Surrogate-model predictions

At the ML-predicted HSE06 level, a nearest-neighbor pair of a Li interstitial and I on the O site in alpha-Al2O3 shows a stabilization energy of the pair in I_O(-1) + Li_i(-1) → I_O–Li_i(-2) of 0.92 eV.

According to ML-estimated r2SCAN, Ca atom at an interstitial site carrying total charge +2 in SiC (4H) has an energy barrier for diffusion (excluding formation) of 2.22 eV.